# Approximate values from a learned model for materials that may not exist

When amorphous Sn45Zn35Ga20 oxide is calculated with ML-r2SCAN (remark: a learned potential made the glass), the ε<sub>s</sub> is 14.
When amorphous Nb71Mg29 oxide is calculated with ML-r2SCAN (remark: a learned potential made the glass), the ε<sub>s</sub> is 20.
When amorphous P55Ti45 oxide is calculated with ML-r2SCAN (remark: a learned potential made the glass), the ε<sub>s</sub> is 12.
We ran ML-r2SCAN on amorphous hafnium yttrium oxide (Hf<sub>0.65</sub>Y<sub>0.35</sub>O<sub>1.825</sub>) (remark: a learned potential made the glass) and found that its ε<sub>s</sub> is 19.
We ran ML-r2SCAN on amorphous LuZrSiON (18.7 at.% Lu, 17.2 at.% Zr, 3.1 at.% Si, 45.8 at.% O and 15.3 at.% N) (remark: a learned potential made the glass) and found that its ε<sub>s</sub> is 20.
We ran ML-r2SCAN on amorphous AlLaHfON (25 at.% Al, 12.3 at.% La, 3.7 at.% Hf, 50.1 at.% O and 8.8 at.% N) (remark: a learned potential made the glass) and found that its ε<sub>s</sub> is 15.
We ran ML-r2SCAN on amorphous SiMgBON (31.2 at.% Si, 7.2 at.% Mg, 3.8 at.% B, 23.1 at.% O and 34.7 at.% N) (remark: a learned potential made the glass) and found that its ε<sub>s</sub> is 8.
We ran ML-r2SCAN on amorphous indium silicon oxide (In<sub>0.55</sub>Si<sub>0.45</sub>O<sub>1.725</sub>) (remark: a learned potential made the glass) and found that its ε<sub>s</sub> is 10.
When amorphous Si-doped ZrO<sub>2</sub> (20 cation % Si) is calculated with ML-r2SCAN (remark: a learned potential made the glass), the ε<sub>s</sub> is 19.
We ran ML-r2SCAN on amorphous Si68K26Sr6 oxynitride with 55% N (remark: a learned potential made the glass) and found that its ε<sub>s</sub> is 8.
When amorphous silicon phosphorus boron yttrium oxide (Si<sub>0.7</sub>P<sub>0.15</sub>B<sub>0.09</sub>Y<sub>0.06</sub>O<sub>2</sub>) is calculated with ML-r2SCAN (remark: a learned potential made the glass), the ε<sub>s</sub> is 4.4.
When amorphous Y-In-Bi-Ga-O (cation ratio Y:In:Bi:Ga = 37:37:13:13) is calculated with ML-r2SCAN (remark: a learned potential made the glass), the ε<sub>s</sub> is 18.
We ran ML-r2SCAN on amorphous In10Sb10S80 (remark: a learned potential made the glass) and found that its ε<sub>s</sub> is 11.
We ran ML-r2SCAN on amorphous Nb-Ba-Hf-O (cation ratio Nb:Ba:Hf = 89:7:4) (remark: a learned potential made the glass) and found that its ε<sub>s</sub> is 23.
When amorphous zinc aluminum tin oxide (Zn<sub>0.53</sub>Al<sub>0.33</sub>Sn<sub>0.14</sub>O<sub>1.305</sub>) is calculated with ML-r2SCAN (remark: a learned potential made the glass), the ε<sub>s</sub> is 12.
When amorphous TiWON (16.9 at.% Ti, 13.3 at.% W, 62.1 at.% O and 7.7 at.% N) is calculated with ML-r2SCAN (remark: a learned potential made the glass), the ε<sub>s</sub> is 20.